ML-r2SCAN gives the Mo–Mn antisite pair in intermetallic Ti12Mn4MoIr2 (space group Fm-3m) (charge: 0) an energy to exchange two nearby atoms of -0.12 eV. ML-r2SCAN predicts that barium palladium sulfide (BaPd2S3) (space group P4_12_12) has a bulk modulus of 59 GPa. ML-r2SCAN predicts that amorphous SiO2 with a Sr3Zn metal gate (remark: a learned potential made the glass) has a unrelaxed work of separation of 2.87 J/m². ML-HSE06 gives LaGaRh2Bi2 (space group Pmn21) a predicted band gap of 0.00 eV. ML-HSE06 with spin–orbit coupling gives Al0.5Ga0.5As/In0.0625Ga0.9375As0.8125P0.1875 on ZnS0.0625Se0.9375(001) (remark: this method failed a lab check) a hole barrier from the first layer into the second of -0.23 eV. ML-HSE06 gives a Fe_Al center in ordered In0.75Al0.25P (space group P-43m) (remark: further charges may be stable) a transition level above valence band (+1/0) of 0.01 eV. ML-r2SCAN+rVV10 gives glassy B0.921C0.079:H (11 at.% H, 2.168 g/cm3) (remark: a learned potential made the glass) a formation energy of 0.21 eV/atom. ML-r2SCAN gives melt-quenched amorphous W–B (78 at.% W and 22 at.% B) (remark: a learned potential made the glass; the modulus is about 15% above a fully relaxed glass's) a Young's modulus of 263 GPa. ML-r2SCAN predicts that CaBa2Cu3 (space group P4/mmm) has a bulk modulus of 28.1 GPa. ML-DD-RSH-CAM predicts that an Al_Ag center in Ag2BaSiS4 (space group I-42m) (remark: further charges may be stable) has a transition level above valence band (+1/0) of 1.79 eV. ML-HSE06 with spin–orbit coupling predicts that an InxGa1−xAs (x = 0.4375)/In0.75Ga0.25As0.25P0.75 heterostructure, coherently strained to (001)-oriented InP (remark: this method failed a lab check) has a hole barrier from the first layer into the second of 0.28 eV. ML-r2SCAN gives the (0001) surface of Mn9Ga8S20 (space group P3m1) an ionization potential of 4.75 eV. ML-r2SCAN predicts that the (001) surface of TiNI (space group P4/nmm) has a surface energy of 0.03 J/m². ML-r2SCAN with HSE06 band edges gives a Cr_Cu center in CuBaSF (space group P4/nmm) (remark: further charges may be stable) a transition level above valence band (0/-1) of 2.21 eV. ML-HSE06 with spin–orbit coupling predicts that CdS0.625Se0.375/In0.25Ga0.75As on GaP0.0625Sb0.9375(001) (remark: this method failed a lab check) has a hole barrier from the first layer into the second of -1.21 eV. ML-r2SCAN predicts that the (110) surface of PbSi17O36 (space group I-4) has an ionization potential of 7.33 eV. ML-r2SCAN predicts that rubidium calcium iridium hydride (RbCaIrH6) (space group F-43m) has a bulk modulus of 38.4 GPa. an ML model of a learned potential predicts that glassy Ge-Al-Ta-O-N (cation ratio Ge:Al:Ta = 54:41:5, N/(N+O) = 0.14) has a density of 3.75 g/cm³. ML-r2SCAN gives an amorphous SiO2/HfO2 stack with an oxide layer whose cations are 75% lithium and 25% gallium (remark: a learned potential made the glass; this method failed a lab check; the HfO2 is largely crystalline) a threshold shift of -0.702 V. ML-r2SCAN+rVV10 predicts that glassy Si7H3 (1.629 g/cm3) (remark: a learned potential made the glass) has a formation energy of 0.24 eV/atom. ML-r2SCAN predicts that intermetallic Pt8Ga2Al (space group C2/m) has a plasma frequency of 3.78 eV. ML-r2SCAN+rVV10 gives a film of Mo(110) on TiSi(001) (remark: this method failed a lab check) a work of separation of 4.13 J/m². ML-r2SCAN gives ZrSnPb2O8 (space group R-3m) (temperature: 300) a mean lattice thermal conductivity with one isotope of each element at 300 K by the Boltzmann equation in r2SCAN of 11.5 W/(m K). ML-HSE06 gives glassy AlTaOx (Al:Ta = 61:39) (remark: a learned potential made the glass) a predicted gap with tail states of 4.95 eV. ML-r2SCAN+U predicts that HgV2P4O14 (space group Pmna) has a predicted band gap of 1.15 eV. ML-RPBE predicts that AuAgRaGeS4(1 1 0) surface (space group C2) has an adsorption energy of H by RPBE of 0.76 eV. ML-r2SCAN predicts that intermetallic Ta5Zn6Mo (space group Cmmm) has a plasma frequency of 3.83 eV. ML-r2SCAN+rVV10 gives amorphous Ag63Ga19Si18 oxide (remark: a learned potential made the glass) a Young's modulus of 67 GPa. ML-r2SCAN+U gives CoCaTeO6 (space group C2/c) a bulk modulus of 117 GPa. ML-r2SCAN+rVV10 gives bilayer Zr2AsSi2 (remark: this method failed a lab check) a work of separation of 0.426 J/m². an ML model of a dielectric-dependent hybrid with spin–orbit coupling predicts that a BaSnO3/PbZrxSn1−xO3 (x = 0.25) heterostructure, coherently strained to (001)-oriented LaLu0.75Y0.25O3 (remark: this method failed a lab check) has an electron barrier from the first layer into the second of 1.40 eV. ML-r2SCAN+rVV10 with HSE06 band edges gives single-layer ZrNCl on an Ag(111) electrode (remark: this method failed a lab check) an electron barrier of 0.12 eV.